Surrogate-model predictions

Q: What does ML-predicted HSE06 give for C on Si's site next to K on Si's site in α-quartz SiO2 in P3221?
A: The energy gain upon C_Si(0) + K_Si(+1) → C_Si–K_Si(+1) is 2.03 eV.

Q: What does estimated r2SCAN give for diffusing H interstitials in fluorite-type NiSi2?
A: The migration energy is 0.49 eV.